Q: What does ML-DFT (r2SCAN) give for Si0.42Y0.28Mg0.23Ti0.07O1.63 glass (remark: a learned potential made the glass)?
A: The E_form is -3.22 eV atom⁻¹.

Q: What does ML-DFT (r2SCAN) give for the (100) surface of SrCl2 (space group Pnma)?
A: The ionisation energy is 7.61 eV.

Q: What does ML-hybrid DFT (HSE06) give for Nd substituting for Cd in SnCdCu2TeSe3 (space group Cm, No. 8) (remark: further charges may be stable; 4f levels left out)?
A: The (+/0) charge transition level above the VBM is 0.59 eV.

Task: estimate the ML-r2SCAN with HSE06's shift result for Si0.58Ge0.33Nb0.09O2.045 glass (remark: a learned potential made the glass; this method failed a lab check).
Answer: predicted optical gap E_opt from Tauc extrapolation 5.36 eV

Q: What does ML-DFT (r2SCAN) give for HgNbSc2ZrB5(010) surface (space group Amm2, No. 38)?
A: The WF is 4.15 eV.

Q: What does ML-r2SCAN+rVV10 give for C12H11ClN2O8 (space group C2/c, No. 15)?
A: The conduction-band effective mass is 6.7 m₀.

Task: estimate the ML-DFT (r2SCAN) result for glassy Al0.65Sc0.1Ge0.07B0.18 (remark: a learned potential made the glass).
Answer: E_form -0.05 eV atom⁻¹

Q: What does ML-HSE06+SOC give for the interface of Ge with AlP0.5As0.5, pseudomorphic on GaAs(001) (remark: this method failed a lab check)?
A: The valence band offset Ev(Ge) − Ev(AlAs0.5P0.5) is 1.40 eV.

Q: What does ML-r2SCAN+rVV10 give for the interchange of one Ag atom and one In atom in InAgTeS (space group Cc, No. 9) (charge: 0)?
A: The swap energy ΔE_swap for two nearby atoms is 1.05 eV.

Q: What does ML-GW (G0W0@r2SCAN) give for ZnScPS (space group R3m)?
A: The predicted bandgap is 1.73 eV.

Task: estimate the ML-r2SCAN+rVV10 result for Zn3Sc8Zr4Mg (space group Pmm2, No. 25).
Answer: bulk modulus K 73 GPa

Task: estimate the ML-r2SCAN+rVV10 result for As4MnSe7 (space group Cm).
Answer: conduction-band effective mass 0.265 m₀